ML-r2SCAN predicts that the Si_Ta–Ta_Si double antisite in hexagonal TaSi2 (P6422) (charge: 0) has a formation energy of a close antisite pair of 4.94 eV.
ML-r2SCAN predicts that cubic YFePd4 (F-43m) has an E_f of -0.42 eV atom⁻¹.
ML-r2SCAN predicts that the monoclinic Pd6Sn5 (010) surface (C2/c) has an E_vac − E_F of 4.51 eV.
ML-RPBE gives the tetragonal TiIn4Te3 (100) surface (I4/mmm) a surface energy σ of 0.08 J/m2.